Surrogate-model predictions

* α-Al2O3 (R-3c), one Cr atom in an interstitial position adjacent to the Co_i defect: estimated HSE06 binding energy of the 0 complex 1.1 eV
* SiC (P63mc), +2 state of O on interstitial sites, 4H: surrogate r2SCAN migration barrier 2.94 eV
* monoclinic HfO2 (P21/c), La on Hf's site next to interstitial Be: estimated HSE06 (remark: shallow levels aren't counted) E(+2/+1) − E_VBM 0.33 eV